Compound; Symmetry; System; Method; Remark; Acceptor level (0/−1) above E_v [eV]
BaMgTe2; Pnma; F on Te's site; ML-r²SCAN+rVV10 with HSE06 band edges; further charges may be stable; 1.9
rhombohedral Ag3BS3; R3c, #161; N replacing S (NS); ML-HSE06 hybrid DFT; further charges may be stable; 0.3
monoclinic Li5TaO5; C2/m, #12; Hf replacing Ta (HfTa); ML-HSE06 hybrid DFT; further charges may be stable; 0.7
rhombohedral Ba3TiMoO8; R3m, #160; O vacancy (VO); ML-HSE06 hybrid DFT; further charges may be stable; 4.4
monoclinic Cu2Al2Te3S; C2, #5; S vacancy (VS); ML-HSE06 hybrid DFT; further charges may be stable; 1.4
cubic Zn3BeTe4; P-43m, #215; Gd replacing Zn (GdZn); ML-HSE06 hybrid DFT; "further charges may be stable; 4f levels left out"; 2.3
cubic scandium fluoride; -; Cr replacing Sc (CrSc); ML-HSE06 hybrid DFT; further charges may be stable; 6.8
Cs2SrHgBi2; Pmc21; Mg on Hg's site; ML-HSE06 hybrid DFT; further charges may be stable; 0.6
Ca2Sn; Pnma; Li on Ca's site; ML-HSE06 hybrid DFT; further charges may be stable; 0.0
monoclinic Si15C17; Pm, #6; B replacing C (BC); ML-DD-RSH-CAM; further charges may be stable; 0.8
trigonal GeN4H10F6; P321, #150; S replacing F (SF); ML-HSE06 hybrid DFT; further charges may be stable; 4.0
Ba6SnNb4O18; R-3m; W on Nb's site; ML-r²SCAN with HSE06 band edges; further charges may be stable; 4.4
LaCuO2; R-3m; N on O's site; ML-HSE06 hybrid DFT; further charges may be stable; 1.6
tetragonal AgBTe2; I-42d, #122; Sb replacing Te (SbTe); ML-r²SCAN with HSE06 band edges; further charges may be stable; 0.5
tetragonal LaZnAsO; P4/nmm, #129; Li replacing Zn (LiZn); ML-HSE06 hybrid DFT; further charges may be stable; 0.0
rhombohedral NaCeBe2H8; R-3, #148; H vacancy (VH); ML-r²SCAN with HSE06 band edges; further charges may be stable; 3.1
La2WO6; P2/c; La vacancy; ML-HSE06 hybrid DFT; further charges may be stable; 1.6
cubic yttrium hafnate (Y2Hf2O7); Fd-3m, #227; O vacancy (VO); ML-r²SCAN with HSE06 band edges; further charges may be stable; 4.4
orthorhombic calcium zirconium sulfide (CaZrS3); Pnma, #62; Ca antisite on the Zr site (CaZr); ML-r²SCAN with HSE06 band edges; further charges may be stable; 0.2
Al2AsP; P-4m2; Fe on Al's site; ML-HSE06 hybrid DFT; further charges may be stable; 1.0
orthorhombic Gd2SnO5; Cmcm, #63; N replacing O (NO); ML-r²SCAN with HSE06 band edges; further charges may be stable; 1.9
cubic lead diselenide (PbSe2); Pa-3, #205; N replacing Se (NSe); ML-r²SCAN+rVV10 with HSE06 band edges; further charges may be stable; 0.0
CsAs2Se3; Pnma; P on Se's site; ML-r²SCAN+rVV10 with HSE06 band edges; further charges may be stable; 0.8
Sr2Bi2O5; P21/m; Li on Sr's site; ML-HSE06 hybrid DFT; further charges may be stable; 0.8
monoclinic Sr2Ru3O8; C2/m, #12; Ru antisite on the Sr site (RuSr); ML-r²SCAN with HSE06 band edges; further charges may be stable; 1.6
rhombohedral Ba3Mo2O9; R-3c, #167; O self-interstitial (O_i); ML-r²SCAN with HSE06 band edges; further charges may be stable; 2.7
rhombohedral TlLuTe2; R-3m, #166; H in an interstitial position (H_i); ML-DD-RSH-CAM; further charges may be stable; 0.0
orthorhombic Ba2BiInS5; Cmc2_1, #36; Zn replacing In (ZnIn); ML-r²SCAN+rVV10 with HSE06 band edges; further charges may be stable; 0.3
Zn2AuInO4; P-6m2; interstitial O; ML-r²SCAN with HSE06 band edges; further charges may be stable; 0.7
trigonal Be4AlC2N; P3m1, #156; B replacing N (BN); ML-HSE06 hybrid DFT; further charges may be stable; 0.5
triclinic AgNb2F12; P-1, #2; Ag antisite on the F site (AgF); ML-r²SCAN+rVV10 with HSE06 band edges; further charges may be stable; 3.4
monoclinic Bi2W3O12; P2_1/c, #14; Bi antisite on the W site (BiW); ML-r²SCAN with HSE06 band edges; further charges may be stable; 0.9